Learned estimates of DFT results for possibly hypothetical materials (not simulated directly).

According to ML-HSE06 with spin–orbit coupling, the interface of In0.8125Al0.1875As with In0.125Al0.5625Ga0.3125Sb on GaP0.625Sb0.375(001) (remark: this method failed a lab check) has a valence band offset (In0.8125Al0.1875As relative to In0.125Al0.5625Ga0.3125Sb) of -0.77 eV.

At the ML-HSE06 with spin–orbit coupling level, the interface of Al0.625Ga0.375As0.875P0.125 with Al0.6875Ga0.3125As on GaAs(001) (remark: this method failed a lab check) shows a valence band offset (Al0.625Ga0.375As0.875P0.125 relative to Al0.6875Ga0.3125As) of -0.01 eV.

At the ML-HSE06 with spin–orbit coupling level, the interface of In0.25Ga0.75P with In0.25Ga0.75As0.25Sb0.75 on InP(110) (remark: this method failed a lab check) shows a valence band offset (In0.25Ga0.75P relative to In0.25Ga0.75As0.25Sb0.75) of -0.95 eV.

According to ML-HSE06 with spin–orbit coupling, the interface of Al0.125Ga0.875As with In0.625Al0.375As on GaAs(001) (remark: this method failed a lab check) has a valence band offset (Al0.125Ga0.875As relative to In0.625Al0.375As) of -0.09 eV.

According to ML-HSE06 with spin–orbit coupling, the interface of Cd0.5625Mg0.4375S0.5Se0.5 with Zn0.4375Cd0.1875Mg0.375S0.625Se0.375 on InP(001) (remark: this method failed a lab check) has a valence band offset (Cd0.5625Mg0.4375S0.5Se0.5 relative to Zn0.4375Cd0.1875Mg0.375S0.625Se0.375) of -0.11 eV.

At the ML-HSE06 with spin–orbit coupling level, GaP/Al0.1875Ga0.8125As on GaAs(001) (remark: this method failed a lab check) shows a valence band offset (GaP relative to Al0.1875Ga0.8125As) of -0.17 eV.

At the ML-HSE06 with spin–orbit coupling level, the interface of Al0.0625Ga0.9375As with In0.3125Al0.6875P on GaAs0.6875Sb0.3125(001) (remark: this method failed a lab check) shows a valence band offset (Al0.0625Ga0.9375As relative to In0.3125Al0.6875P) of 0.71 eV.

At the ML-HSE06 with spin–orbit coupling level, Mg0.1875Zn0.8125O/In0.125Ga0.875N on Al0.1875Ga0.8125N(10−10) (remark: this method failed a lab check) shows a valence band offset (Mg0.1875Zn0.8125O relative to In0.125Ga0.875N) of -0.23 eV.

According to ML-HSE06 with spin–orbit coupling, the interface of In0.875Al0.125As0.125P0.875 with GaAs0.5P0.5 on InP(001) (remark: this method failed a lab check) has a valence band offset (In0.875Al0.125As0.125P0.875 relative to GaAs0.5P0.5) of -0.48 eV.

At the ML-HSE06 with spin–orbit coupling level, the interface of Al0.25Ga0.75N with In0.75Ga0.25N on AlN(0001) (remark: this method failed a lab check) shows a valence band offset (Al0.25Ga0.75N relative to In0.75Ga0.25N) of -0.98 eV.

At the ML-HSE06 with spin–orbit coupling level, the interface of In0.6875Al0.3125As0.75P0.25 with Zn0.3125Mg0.6875S0.8125Te0.1875 on Ge(110) (remark: this method failed a lab check) shows a valence band offset (In0.6875Al0.3125As0.75P0.25 relative to Zn0.3125Mg0.6875S0.8125Te0.1875) of 1.31 eV.

At the ML-HSE06 with spin–orbit coupling level, the interface of Al0.1875Ga0.8125N with Mg0.3125Cd0.1875Zn0.5O on GaN(0001) (remark: this method failed a lab check) shows a valence band offset (Al0.1875Ga0.8125N relative to Mg0.3125Cd0.1875Zn0.5O) of 0.00 eV.

At the ML-HSE06 with spin–orbit coupling level, Hg0.0625Zn0.9375S0.1875Se0.8125/In0.0625Al0.9375As0.75P0.25 on GaAs(001) (remark: this method failed a lab check) shows a valence band offset (Hg0.0625Zn0.9375S0.1875Se0.8125 relative to In0.0625Al0.9375As0.75P0.25) of -0.38 eV.

At the ML-HSE06 with spin–orbit coupling level, the interface of In0.5Al0.25Ga0.25As with Al0.4375Ga0.5625As0.8125P0.1875 on GaAs(001) (remark: this method failed a lab check) shows a valence band offset (In0.5Al0.25Ga0.25As relative to Al0.4375Ga0.5625As0.8125P0.1875) of 0.33 eV.

At the ML-HSE06 with spin–orbit coupling level, the interface of InAs with In0.625Al0.3125Ga0.0625P on GaP(001) (remark: this method failed a lab check) shows a valence band offset (InAs relative to In0.625Al0.3125Ga0.0625P) of 0.94 eV.

According to ML-HSE06 with spin–orbit coupling, the interface of GaAs0.25Sb0.75 with GaP on InP0.625Sb0.375(001) (remark: this method failed a lab check) has a valence band offset (GaAs0.25Sb0.75 relative to GaP) of 0.36 eV.

According to ML-HSE06 with spin–orbit coupling, the interface of Al0.6875Ga0.3125P0.625Sb0.375 with GaAs0.875P0.125 on GaAs(110) (remark: this method failed a lab check) has a valence band offset (Al0.6875Ga0.3125P0.625Sb0.375 relative to GaAs0.875P0.125) of 0.06 eV.

At the ML-HSE06 with spin–orbit coupling level, the interface of In0.25Al0.1875Ga0.5625As with ZnS0.375Se0.625 on Ge(110) (remark: this method failed a lab check) shows a valence band offset (In0.25Al0.1875Ga0.5625As relative to ZnS0.375Se0.625) of 1.14 eV.

At the ML-HSE06 with spin–orbit coupling level, the interface of AlP0.75Sb0.25 with Al0.75Ga0.25As0.875P0.125 on GaAs(001) (remark: this method failed a lab check) shows a valence band offset (AlP0.75Sb0.25 relative to Al0.75Ga0.25As0.875P0.125) of 0.14 eV.

At the ML-HSE06 with spin–orbit coupling level, the interface of In0.25Ga0.75As with In0.0625Al0.3125Ga0.625As on GaP(110) (remark: this method failed a lab check) shows a valence band offset (In0.25Ga0.75As relative to In0.0625Al0.3125Ga0.625As) of 0.27 eV.

According to ML-HSE06 with spin–orbit coupling, the interface of InAs with GaP0.1875Sb0.8125 on GaP0.1875Sb0.8125(001) (remark: this method failed a lab check) has a valence band offset (InAs relative to GaP0.1875Sb0.8125) of -0.43 eV.

At the ML-HSE06 with spin–orbit coupling level, the interface of Hg0.0625Zn0.9375S0.1875Te0.8125 with AlAs0.25Sb0.75 on InP(001) (remark: this method failed a lab check) shows a valence band offset (Hg0.0625Zn0.9375S0.1875Te0.8125 relative to AlAs0.25Sb0.75) of -0.37 eV.

At the ML-HSE06 with spin–orbit coupling level, the interface of In0.125Al0.8125Ga0.0625As0.875Sb0.125 with AlAs0.6875P0.3125 on GaAs(001) (remark: this method failed a lab check) shows a valence band offset (In0.125Al0.8125Ga0.0625As0.875Sb0.125 relative to AlAs0.6875P0.3125) of 0.54 eV.

At the ML-HSE06 with spin–orbit coupling level, the interface of In0.625Al0.1875Ga0.1875As with In0.9375Ga0.0625P on InP(001) (remark: this method failed a lab check) shows a valence band offset (In0.625Al0.1875Ga0.1875As relative to In0.9375Ga0.0625P) of 0.35 eV.